Machine-learning estimates, not calculations

Within ML-estimated DFT-HSE06, B on the Zr site complexed with Sn on the Zr site (B(Zr)–Sn(Zr)) in monoclinic zirconium(IV) oxide (remark: shallow levels aren't counted) is found to have an ε(0/-1) − Ev of 1.04 eV. W on the Al site complexed with Zr on the Al site (W(Al)–Zr(Al)) in sapphire (aluminum(III) oxide) was studied in ML-predicted DFT-HSE06, where its binding energy Eb (Fermi level in the middle of the gap, energy cost of separating the pair) equals -0.11 eV. Within ML-estimated DFT-HSE06, Ga on the C site complexed with Re on the Si site (Ga(C)–Re(Si)) in 4H-carborundum in No. 186 (remark: shallow levels aren't counted) is found to have an ε(0/-1) − Ev of 2.53 eV. Within ML-estimated DFT-HSE06, Ba on the Hf site complexed with a Hf vacancy defect (Ba(Hf)–Vac(Hf)) in ferroelectric orthorhombic hafnium(IV) oxide (remark: shallow levels aren't counted) is found to have an ε(-2/-4) − Ev of 2.18 eV. Within surrogate DFT-HSE06, a substitutional Au dopant complexed with a substitutional Si dopant (Au(Ge)–Si(Ge)) in diamond-cubic germanium in No. 227 (remark: shallow levels aren't counted) is found to have an ε(0/-1) − Ev of 0.2 eV. Within ML-DFT-HSE06, La on the Zr site complexed with Zn on the Zr site (La(Zr)–Zn(Zr)) in ordered Hf0.5Zr0.5O2 in No. 7 (alloy with ordered site occupancy) (remark: shallow levels aren't counted) is found to have an ε(+2/+1) − Ev of 0.4 eV. Within ML-DFT-HSE06, Be on the Ga site complexed with Ca on the Ga site (Be(Ga)–Ca(Ga)) in zinc-blende gallium(III) antimonide is found to have a binding energy Eb (Be(Ga)^{-1} + Ca(Ga)^{-1} + h⁺ → (Be(Ga)–Ca(Ga))^{-1}, energy cost of separating the pair) of 0.07 eV. Within ML-estimated DFT-HSE06, As on N's site next to Li on Al's site in wurtzite AlN in P63mc (remark: shallow levels aren't counted) is found to have an ε(0/-1) − Ev of 2.23 eV. La on Cu's site next to Sn on Cu's site in Cu2O in Pn-3m was studied in estimated DFT-HSE06, where its binding energy Eb (Fermi level at the conduction band minimum, energy cost of separating the pair) equals 0.38 eV. Te on the O site complexed with Zn on the Ge site (Te(O)–Zn(Ge)) in rutile germanium(IV) oxide was studied in estimated DFT-HSE06 (remark: shallow levels aren't counted), where its ε(+5/+4) − Ev equals 0.03 eV. Within estimated DFT-HSE06, a substitutional Ti dopant complexed with a F interstitial defect (Ti(Si)–F(i)) in diamond cubic elemental silicon (remark: shallow levels aren't counted) is found to have an ε(+1/-1) − Ev of 0.82 eV. Within ML-estimated DFT-HSE06, C on N's site next to interstitial O in wurtzite GaN in P63mc (remark: shallow levels aren't counted) is found to have an ε(+1/0) − Ev of 1.05 eV. A substitutional N dopant complexed with a substitutional O dopant (N(C)–O(C)) in cubic diamond (carbon) was studied in ML-estimated DFT-HSE06, where its binding energy Eb (N(C)^{+1} + O(C)^{0} → (N(C)–O(C))^{+1}, energy cost of separating the pair) equals 2.51 eV. Migration of the Te interstitial in zircon-type ZrSiO4 in No. 141 (neutral) was studied in ML-predicted DFT-HSE06, where its migration barrier equals 0.34 eV. Within ML-predicted DFT-HSE06, P on In's site next to a vacancy of In in bixbyite In2O3 in Ia-3 is found to have a binding energy Eb (P(In)^{+2} + Vac(In)^{0} → (P(In)–Vac(In))^{+2}, energy cost of separating the pair) of 1.38 eV. Within surrogate DFT-HSE06, As on the Ga site complexed with Fe on the Ga site (As(Ga)–Fe(Ga)) in monoclinic gallium sesquioxide is found to have a binding energy Eb (As(Ga)^{0} + Fe(Ga)^{-1} → (As(Ga)–Fe(Ga))^{-1}, energy cost of separating the pair) of 0.08 eV. Within surrogate DFT-HSE06, Se on the O site complexed with Sn on the Si site (Se(O)–Sn(Si)) in low quartz (silicon(IV) oxide) (remark: shallow levels aren't counted) is found to have an ε(+1/0) − Ev of 1.69 eV. Migration of the Ge(B)–Vac(B) pair in zinc-blende boron nitride in No. 216 (-2 charge state) was studied in ML-DFT-r2SCAN, where its migration barrier equals 3.68 eV. B on Ge's site next to Se on Si's site in zinc-blende SiGe in F-43m (an ordered alloy) was studied in ML-DFT-HSE06, where its binding energy Eb (neutral pair from neutral constituents, energy cost of separating the pair) equals 1.18 eV. In on Sn's site next to Lu on Sn's site in α-SnO in P4/nmm was studied in ML-predicted DFT-HSE06, where its binding energy Eb (Fermi level at the conduction band minimum, energy cost of separating the pair) equals -0.2 eV. Within ML-estimated DFT-HSE06, As on the La site complexed with an O interstitial (As(La)–O(i)) in A-lanthanum sesquioxide is found to have a binding energy Eb (neutral pair from neutral constituents, energy cost of separating the pair) of 1.98 eV. A P vacancy defect complexed with a Mn interstitial defect (Vac(P)–Mn(i)) in 3C-gallium monophosphide was studied in surrogate DFT-HSE06, where its binding energy Eb (Fermi level at the conduction band minimum, energy cost of separating the pair) equals 1.97 eV. La on the Si site complexed with an O-on-N antisite defect (La(Si)–O(N)) in disilicon dinitride oxide in No. 36 was studied in ML-predicted DFT-HSE06 (remark: shallow levels aren't counted), where its ε(+1/0) − Ev equals 0.67 eV. Within surrogate DFT-HSE06, S on O's site next to interstitial O in InGaZnO4 in P2/m (an ordered alloy) is found to have a binding energy Eb (S(O)^{0} + O(i)^{0} → (S(O)–O(i))^{0}, energy cost of separating the pair) of 0.43 eV. W migration by the interstitial mechanism in YOF in R-3m (rhombohedral, charge +6) was studied in estimated DFT-HSE06, where its migration barrier equals 2.68 eV. Within ML-predicted DFT-HSE06, Al on the Ga site complexed with Zn on the Ga site (Al(Ga)–Zn(Ga)) in cubic gallium monoarsenide is found to have a binding energy Eb (Al(Ga)^{0} + Zn(Ga)^{-1} → (Al(Ga)–Zn(Ga))^{-1}, energy cost of separating the pair) of 0 eV. Nb on the Ca site complexed with a Co interstitial defect (Nb(Ca)–Co(i)) in fluorite calcium difluoride was studied in ML-DFT-HSE06 (remark: shallow levels aren't counted), where its ε(+3/+2) − Ev equals 3.74 eV. Within estimated DFT-r2SCAN, migration of the Sn(Zn)–Vac(Zn) pair in zinc-blende ZnTe in No. 216 (neutral) is found to have a migration barrier of 1.59 eV.